Learned estimates of DFT results

At the ML-r2SCAN+rVV10 level, monolayer Bi2Te3 on In(001) shows a work per unit area to rigidly separate the interface of 0.42 J/m^2.
According to ML-r2SCAN meta-GGA, HoLa3Be4O10 (#1) (remark: without LO-TO splitting) has a highest phonon wavenumber at q = 0 (without LO–TO splitting) of 887 cm-1.
According to ML-r2SCAN meta-GGA, Sc5Co2Ge (#140) has a shear modulus μ of 27.8 GPa.
According to ML-DD-RSH-CAM, an oxygen self-interstitial in strontium selenate (#62) (remark: further charges may be stable) has a (0/+) thermodynamic transition level above the valence band edge of 3.37 eV.
At the ML-r2SCAN with hybrid band edges level, the a-ZrMgO3/GaN interface (remark: a learned potential made the glass; this method failed a lab check) shows an electron barrier from GaN into ZrMgO3 of 1.53 eV.
At the ML-RPBE level, the (112) surface of SrY4 (I4/mmm) shows a ΔE_N (RPBE) of -2.78 eV.
According to ML-r2SCAN meta-GGA, ScZr3C2 (#166) has a shear modulus μ of 63 GPa.
According to ML-r2SCAN meta-GGA, the (11-1) surface of ZrTaSe4 (P21/c) has a WF of 5.03 eV.
According to ML-r2SCAN meta-GGA, NiAgAl6(102) surface (#123) has a surface energy γ of 0.96 J/m^2.
At the ML-r2SCAN meta-GGA level, Ag4Sn3BiAu8 (#146) shows an intraband plasma frequency of 4.93 eV.
At the ML-r2SCAN+rVV10 level, C13H20BNO2 (#2) shows a shear modulus μ of 5.4 GPa.
According to ML-HSE06 hybrid DFT, Ni4LiPdO8 (#216) has an estimated band gap of 0.00 eV.
According to ML-r2SCAN meta-GGA, YVGe3Ru2 (#11) has an intraband plasma frequency of 2.39 eV.
According to ML-r2SCAN+rVV10 with HSE06 band edges, Fm-3m CaO(100) on P42/mnm CdCl2(100) has a hole barrier from CaO into CdCl2 of 3.39 eV.
At the ML-r2SCAN meta-GGA level, SrRhN (P42/mmc) shows a formation energy from the elements of -0.68 eV atom⁻¹.
At the ML-r2SCAN+rVV10 level, the Mo(100)/1L PbI2 junction shows a work per unit area to rigidly separate the interface of 2.60 J/m^2.
According to ML-r2SCAN and r2SCAN+rVV10, CaAs2F12 (P-1) has a static relative permittivity of 4.42.
According to ML-r2SCAN+U, CaFeF5 (#14) (remark: without LO-TO splitting) has a highest phonon wavenumber at q = 0 (without LO–TO splitting) of 602 cm-1.
According to ML-HSE06 hybrid DFT, KCa2AuV2O8 (P-1) has a formation energy from the elements of -2.42 eV atom⁻¹.
At the ML-HSE06 hybrid DFT level, Pb2NdAsO6 (#9) (remark: 4f levels left out) shows an estimated band gap of 4.01 eV.
At the ML-r2SCAN+rVV10 with HSE06 band edges level, the Cu3Au(111)/1L h-BN junction (remark: this method failed a lab check) shows an electron barrier height of 3.27 eV.
According to ML-r2SCAN meta-GGA, Si0.38La0.36Ta0.26O1.95 glass (remark: a learned potential made the glass) has an estimated E_gap (incl. tail states) of 4.18 eV.
At the ML model of the study of a defect (r2SCAN+rVV10, against HSE06's band edges) level, fluorine substituting for tellurium in ordered SnTe0.25Se0.75 (#31) (remark: further charges may be stable) shows a defect formation energy at mid-gap under the most favorable growth conditions of 1.08 eV.
According to ML-r2SCAN meta-GGA, WZr3Pd12(111) surface (#123) has a WF of 4.55 eV.